Rough figures, taken from calculations and perturbed at random

[approximate HSE] quartz (SiO2) (P3221), F_{i}-F_{i} complex (remark: F_i can rearrange into a lower defect): binding energy Eb (F_{i}′ + F_{i}′ ⇌ (F_{i}-F_{i})′′, positive = bound) = 0.13 eV
[approximate HSE] polar orthorhombic HfO2 (Pca21), Si_{Hf}-Sc_{Hf} complex: (-3/-2) thermodynamic transition level above the valence band edge = 5.12 eV